Machine-learning estimates, not calculations

estimated r2SCAN+rVV10 run on hexagonal Ti2AlC(0001) deposited on hexagonal ScB2(0001) finished: ideal work of separation (W_sep) = 8.54 J/m²
estimated r2SCAN+rVV10 run on hexagonal LaZn5(10-10) deposited on body-centered tetragonal In(001) finished: ideal work of separation (W_sep) = 1.81 J/m²
estimated r2SCAN+rVV10 run on Pbca ZnAs(100) on R-3m B6O(01-12) finished: ideal work of separation (W_sep) = 2.22 J/m²
estimated r2SCAN+rVV10 run on hexagonal Tm(0001) deposited on tetragonal CdZnTe2(112) [zincblende (110)] (remark: this method failed a lab check: work of separation) finished: ideal work of separation (W_sep) = 1.93 J/m²
estimated r2SCAN+rVV10 run on hexagonal MnSb(10-10) deposited on orthorhombic LaInO3(001) (remark: this method failed a lab check: work of separation) finished: ideal work of separation (W_sep) = 1.31 J/m²
estimated r2SCAN+rVV10 run on Zn(0001) on Bi2O3(−101) (bismite structure) (remark: this method failed a lab check: a work of adhesion's change between two substrates) finished: separation work = 0.66 J/m²
estimated r2SCAN+rVV10 run on fcc Au(110) deposited on hexagonal Tc(10-10) finished: ideal work of separation (W_sep) = 3.27 J/m²
estimated r2SCAN+rVV10 run on I4mm BaSrTi2O6(100) [perovskite (110)] on F-43m ZnSe(110) finished: ideal work of separation (W_sep) = 0.7 J/m²
estimated r2SCAN+rVV10 run on δ-Ni2Si(100) deposited on CdSb-type ZnAs(001) (remark: this method failed a lab check: work of separation) finished: ideal work of separation (W_sep) = 2.08 J/m²
estimated r2SCAN+rVV10 run on Ga(010)/LaGaO3(100) interface (remark: this method failed a lab check: a work of adhesion's change between two substrates) finished: separation work = 1.24 J/m²
estimated r2SCAN+rVV10 run on Im-3m Mo(100) on F-43m TaRuSb(100) (remark: this method failed a lab check: work of separation) finished: ideal work of separation (W_sep) = 3.53 J/m²
estimated r2SCAN+rVV10 run on I4/mcm TiSb2(101) on P-3m1 PtTe2(0001) finished: ideal work of separation (W_sep) = 0.78 J/m²
estimated r2SCAN+rVV10 run on cubic HoTe(100) deposited on tetragonal TaTe4(100) finished: ideal work of separation (W_sep) = 0.74 J/m²
estimated r2SCAN+rVV10 run on Pmmn Ag3Sn(021) on P63/mmc AgAlO2(11-20) (remark: this method failed a lab check: work of separation) finished: ideal work of separation (W_sep) = 1 J/m²
estimated r2SCAN+rVV10 run on cubic ErSb(100) deposited on cubic TiPtGe(110) (remark: this method failed a lab check: work of separation) finished: ideal work of separation (W_sep) = 2 J/m²
estimated r2SCAN+rVV10 run on marcasite-type CuSe2(001) deposited on cubic ZrIr3(100) finished: ideal work of separation (W_sep) = 3.59 J/m²
estimated r2SCAN+rVV10 run on P6/mmm TaB2(10-11) on Imma BaAg2(112) finished: ideal work of separation (W_sep) = 1.72 J/m²
estimated r2SCAN+rVV10 run on Pm-3n V3Ge(111) on Fm-3m Ag(111) finished: ideal work of separation (W_sep) = 2.49 J/m²
estimated r2SCAN+rVV10 run on I4/mmm MoSi2(001) on P63/m LaBr3(11-20) (remark: this method failed a lab check: work of separation) finished: ideal work of separation (W_sep) = 0.54 J/m²
estimated r2SCAN+rVV10 run on body-centered tetragonal In(110) deposited on trigonal SrMg2Bi2(10-11) (remark: this method failed a lab check: work of separation) finished: ideal work of separation (W_sep) = 0.61 J/m²
estimated r2SCAN+rVV10 run on α-Ti3AlC2(0001) deposited on tetragonal MgSiAs2(100) (remark: this method failed a lab check: work of separation) finished: ideal work of separation (W_sep) = 3.47 J/m²
estimated r2SCAN+rVV10 run on hexagonal MnBi(10-10) deposited on hexagonal Na3As(0001) (remark: this method failed a lab check: work of separation) finished: ideal work of separation (W_sep) = 0.52 J/m²
estimated r2SCAN+rVV10 run on Nb(110)/LaInO3(001) interface (remark: this method failed a lab check: a work of adhesion's change between two substrates) finished: separation work = 3.57 J/m²
estimated r2SCAN+rVV10 run on cubic ZnSe(111)A deposited on rhombohedral NaHoS2(0001) finished: ideal work of separation (W_sep) = 0.58 J/m²